Machine-learning estimates, not calculations

Formula  Space group  System  Functional  Remark  Result
MgO  Fm-3m  As on Mg's site next to Na on Mg's site  ML-predicted HSE06  shallow levels aren't counted  E(+1/0) − E_VBM 2.88 eV
ferroelectric orthorhombic HfO2  -  Lu_Hf-Sc_Hf complex  estimated HSE06  -  fixed-charge binding energy (q = 0) 0.83 eV